In place of calculations or measurements, all entries below give a machine-learned model's estimate of what the named method would yield. Some random noise has been added.

With ML-HSE06, the defect-pair binding energy for the nearest-neighbour pair of the Re_Si substitutional defect and the Fe interstitial in SiGe, ordered as zinc blende (the real alloy is random) (remark: all defects neutral) is about 2.33 eV.
Q: What is the ML-HSE06 defect-defect binding energy for the Se_Ge substitutional defect directly beside one N atom in place of a host Ge atom in Ge (Fd-3m) (remark: all defects neutral)? A: 2.4 eV.
For the pair binding energy (neutral charge states, negative if unbound) for the nearest-neighbour pair of H on the Si sublattice and a single F atom replacing Ge in SiGe (F-43m), the ML-HSE06 value is 2.6 eV.
The short answer is that the ML-HSE06 total cluster binding energy for the vacancy-centred SiBi3V cluster in germanium (remark: all defects neutral) is about 4.8 eV.
According to ML-HSE06, the pair binding energy (energy of the isolated neutral defects minus that of the neutral pair) for the first-neighbour pair formed by an interstitial O atom and O substituting for Ge in Ge (Fd-3m) equals 1.6 eV.
Going by ML-HSE06, the binding energy for silicon with Na substituting for Si sitting right next to the Ca-on-Si substitution (remark: all defects neutral) should be about 2.8 eV.
Entry for the Na_i defect next to the Au interstitial in SiGe, ordered as zinc blende (the real alloy is random): ML-HSE06 binding energy (energy released when two neutral defects form a neutral pair) = 1.7 eV.
Turning to an extra Ta atom between lattice sites adjacent to the Au_i defect in germanium, the ML-HSE06 binding energy (drop in energy from two distant neutral defects to one neutral pair) amounts to 1.0 eV.
Note on the complex formed when the C_i defect joins a vacancy decorated with four Te on adjacent substitutional sites in Ge: trap binding energy (last interstitial only, all species neutral, positive if trapped) with ML-HSE06 is 0.6 eV.
With exchange and correlation described by ML-HSE06, the pairwise binding energy for the 1NN complex of Na substituting for Ge with a substitutional Al atom in germanium (remark: all defects neutral) is about 0.3 eV.
Method: ML-HSE06; property: binding energy (drop in energy from two distant neutral defects to one neutral pair); structure: a defect pair in SiGe with the Na-on-Ge substitution next to interstitial H; value: 2.93 eV.
